Machine-learning estimates, not calculations

We ran ML-predicted r2SCAN+rVV10 on Ag$_2$F(10-10) with an Al(100) overlayer and found that its W$_{sep}$ is 2.34 J m-2.
We ran ML-predicted r2SCAN+rVV10 on PtSi(011) with a Co$_2$AlSi$_2$(0001) overlayer and found that its W$_{sep}$ is 2.58 J m-2.
We ran ML-predicted r2SCAN+rVV10 on MoP(0001) with a MgAg(110) overlayer and found that its W$_{sep}$ is 3.03 J m-2.
We ran ML-predicted r2SCAN+rVV10 on MgPd(110) with a Li(100) overlayer and found that its W$_{sep}$ is 1.59 J m-2.
We ran ML-predicted r2SCAN+rVV10 on LaBi(100) with a fcc Co(110) overlayer and found that its W$_{sep}$ is 2.05 J m-2.
When Im-3m Cs(100) on Cmc21 Bi2SiO5(100) is calculated with ML-predicted r2SCAN+rVV10 (remark: this method failed a lab check: work of separation), the W$_{sep}$ is 0.66 J m-2.
When LuN(100) with a WN(0001) overlayer is calculated with ML-predicted r2SCAN+rVV10 (remark: this method failed a lab check: work of separation), the W$_{sep}$ is 3.64 J m-2.
We ran ML-predicted r2SCAN+rVV10 on RuAl(110) bonded to Mg-ended MgB$_2$(0001) (remark: this method has passed no lab check, and failed one on pairs that react) and found that its W$_{sep}$ is 3.16 J m-2.